# Neural-network predictions for possibly hypothetical materials (not calculations)

At the ML-r2SCAN+rVV10 level, TlGe4LaSe6 (I41/acd) shows a formation energy of -0.7 eV atom⁻¹.
At the ML-r2SCAN+rVV10 level, NaGaTe2 (C2/c) shows a formation energy of -0.7 eV atom⁻¹.
According to ML-r2SCAN+rVV10, BaBi2 (Cmce) has a predicted band-gap energy of 0.0 eV.
At the ML-r2SCAN+rVV10 level, a MgZn2Be2Te5(11-20) slab (R3m) shows an ionization potential of 5.5 eV.
At the ML-r2SCAN meta-GGA level, a Zn8In7BP8Te8(1 0 0) slab (P1) shows an E_surf of 0.5 J/m².
At the ML-r2SCAN+rVV10 with HSE06 band edges level, Pm-3m CuAu3(110) on I-4 ZnAl2Se4(100) (remark: this method failed a lab check) shows an Ec − EF at the interface of 1.7 eV.
According to ML-r2SCAN+rVV10, In2FeSiBiSb2Se11 (P-1) has a shear modulus of elasticity of 13 GPa.
According to ML-r2SCAN meta-GGA, Bi and I on each other's sites in In4Bi9S6I3O12 (P4mm) (charge: 0) has an energy required to interchange two atoms on nearby lattice sites of 2.8 eV.
At the ML-r2SCAN meta-GGA level, Fe5CoP3 (Amm2) shows a formation energy of -0.3 eV atom⁻¹.
According to ML-r2SCAN+rVV10, monoclinic Ga2O3(100)/BaMg2Sb2(0001) (remark: this method failed a lab check) has an interfacial work of separation of 0.8 J/m².
According to ML-r2SCAN meta-GGA, NaSn4BO8 (R-3c) has an average lattice thermal conductivity κL at 300 K without isotope scattering (Boltzmann transport equation, r2SCAN) of 3.1 W m⁻¹ K⁻¹.
According to ML-r2SCAN+D3, glassy Ge26S43Se31 (remark: a learned potential made the glass) has a formation energy per atom of -0.2 eV atom⁻¹.
At the ML-r2SCAN+rVV10 level, glassy C48Si25N27 (2.801 g/cc) (remark: a learned potential made the glass) shows a formation energy per atom of -0.1 eV atom⁻¹.
At the ML model of the study of adsorption in HSE06 (starting from r2SCAN's structures) level, a Sc4CS3(2 0 -1) slab (C2/m) shows a ΔE_ads(OH) at the HSE06 level of -1.2 eV.
According to an ML model of a learned potential, glassy 63.1SiO2-19Al2O3-17.9TiO2 (mol%) has a density ρ of 2.5 g/cm3.
At the ML-r2SCAN+rVV10 level, C15H9NO4 (P-1) shows a mh* of 8 m0.
At the ML-HSEsol level, RhNbO4 (Pbcn) shows a formation energy of -2.0 eV atom⁻¹.
According to ML-r2SCAN with HSE06's shift, glassy Ta15S47Se38 (remark: a learned potential made the glass; this method failed a lab check) has a predicted optical band gap Eg from the Tauc plot of 1.6 eV.
At the ML-HSE06 hybrid DFT level, the Ag_Lu defect in RaLuAgS3 (C2/m) (remark: further charges may be stable) shows a (+1/0) thermodynamic transition level above the valence band edge of 0.0 eV.
At the ML-HSE06+SOC level, the InAs/MgS heterojunction, strained to InP (001) (remark: this method failed a lab check) shows a valence band offset (first layer relative to the second layer) of 2.3 eV.
At the ML-r2SCAN+rVV10 with HSE06 band edges level, a Cs2TeBr6(100)/AlSb(110) stack shows a valence band offset (film relative to the substrate) of -1.7 eV.
According to ML-r2SCAN+rVV10 with HSE06 band edges, Na(110) on ZrO2(001) (tetragonal zirconia structure) has an Ec − EF at the interface of 0.6 eV.
At the ML-r2SCAN meta-GGA level, a NiRu3Al4(1 0 0) slab (Pmmm) shows an energy of adsorption of CO (r²SCAN meta-GGA) of -2.4 eV.
According to ML-r2SCAN meta-GGA, RbCuMo2O8 (R-3m) (300 K) has a monoisotopic lattice thermal conductivity of 1.4 W m⁻¹ K⁻¹.
According to ML-r2SCAN+rVV10 with HSE06 band edges, the 1L SnSe/Pb(111) interface (remark: this method failed a lab check) has an Ec − EF at the interface of 0.6 eV.
According to ML-r2SCAN+U, BaNiCo3O8 (R-3m) has a mh* of 2.1 m0.
According to ML-r2SCAN+rVV10 with HSE06 band edges, the Se_Sn defect in Al4SnSe7 (Pmn21) (remark: further charges may be stable) has a (+1/0) thermodynamic transition level above the valence band edge of 0.6 eV.
According to an ML model of the study of adsorption in HSE06 (starting from r2SCAN+rVV10's structures), an Y6FeSn2(11-20) slab (P-62m) has a sulfur adsorption energy calculated with the HSE06 hybrid functional of -3.8 eV.
At the ML-r2SCAN+rVV10 with HSE06 band edges level, an AgCl(100)/PtGeSe(010) stack shows a valence band offset (film relative to the substrate) of -0.5 eV.
At the ML-r2SCAN meta-GGA level, Zr3NiZn4 (P4/mmm) shows a bulk elastic modulus of 120 GPa.
At the ML-r2SCAN meta-GGA level, amorphous Hf89Y9Si2 oxide (remark: a learned potential made the glass) shows a zero-frequency dielectric constant of 19.
According to ML-r2SCAN meta-GGA, Nb9Zn3Ge3N16 (C2) has a formation energy of -0.8 eV atom⁻¹.